Every entry in this file is a machine-learned estimate of what the listed functional would return, not a calculated or measured result. Some random noise has been added.

System: an overlayer of TiN(001) on ZrO2(210) (polar orthorhombic hafnia structure) with C at 1/3 monolayer coverage at the buried interface (remark: not checked against measurements); functional: surrogate r2SCAN; work of separation: 0.57 J/m².
The relaxed work of adhesion that surrogate r2SCAN assigns to anti-rutile-type Ti2N(111) covered first with a sheet density of 5.5e14 O atoms per cm² and then with Ta(110) (remark: not checked against measurements) is about 2.19 J/m2.
Surrogate r2SCAN work of separation for the Re(0001)/WO3(010) (monoclinic tungsten trioxide structure) interface with 2.7 atoms of H per square nanometre (remark: not checked against measurements): 0.79 J/m2.
At the surrogate r2SCAN+rVV10 level, the impurity-modified work of separation for the Nb(110)/Ta2B(101) (CuAl2 structure) junction incorporating 1.1e15 S atoms per square centimetre (remark: this method has passed no lab check, and failed one on pairs that react) is 3.2 J/m2.
Based on surrogate r2SCAN+rVV10, the relaxed work of adhesion for Cu(111) bonded to WO3(010) (monoclinic tungsten trioxide structure) with F at a coverage of 0.50 ML in between (remark: this method failed a lab check: a work of adhesion's change between two substrates) is estimated at about 0.6 J/m².
According to surrogate r2SCAN, the relaxed work of separation (impurity left on the energetically preferred surface) for the interface between CuZn(110) and CuAl2-type Ni2B(101) containing N impurities at 3.1e14 cm⁻² (remark: not checked against measurements) equals 2.5 J/m2.
System: Ru(0001)/rutile-type SnO2(110) with Cl impurities at 9.3e14 cm⁻² between film and substrate (remark: not checked against measurements); functional: surrogate r2SCAN; relaxed work of adhesion: about 0.3 J/m2.
Surrogate r2SCAN predicts the relaxed separation energy per unit area for a film of CuPd(110) on ZnGa2O4(001) (spinel structure) with 2.9 atoms/nm² of C at the interface (remark: not checked against measurements) to be 1.2 J/m2.
Applied to Ni(111) deposited over N at a coverage of 1/4 ML on rock salt-type TaN(001) (remark: not checked against measurements), surrogate r2SCAN gives the interfacial work of separation as 3.3 J/m2.
If you need the work of adhesion (energy per area to part the interface into relaxed surfaces, leaving the impurity where the energy is lower) for Sn(100) bonded to TaSi2(10-11) (C40 structure) with Cl at a dose of 3.6e14 cm^-2 in between (remark: this method has passed no lab check, and failed one on pairs that react), surrogate r2SCAN+rVV10 gives 1.1 J/m².
For RuSi(110) (caesium chloride structure) covered first with B at a coverage of 1/4 ML and then with In(101) (remark: not checked against measurements), the relaxed separation energy per unit area at the surrogate r2SCAN level of theory is 1.3 J/m².
When an overlayer of Au(111) on LiNbO3(11-20) (lithium niobate structure) with 12.2 atoms of Ti per square nanometre at the buried interface (remark: not checked against measurements) is treated with surrogate r2SCAN, the relaxed work of separation (impurity left on the energetically preferred surface) is 2.4 J/m2.
Surrogate r2SCAN work of separation for Ru(0001) on V-ended aluminium diboride-type VB2(0001) with Ti at 1/4 monolayer coverage where the two meet (remark: not checked against measurements): about 3.93 J/m².
The surrogate r2SCAN+rVV10 functional places the relaxed adhesion energy (work per area to split the interface, minimized over which surface keeps the impurity) for fluorite-type CaF2(111) coated with W(110), with 3.9e14 N atoms per square centimetre at the boundary (remark: this method failed a lab check: a work of adhesion's change between two substrates) at 0.7 J/m2.
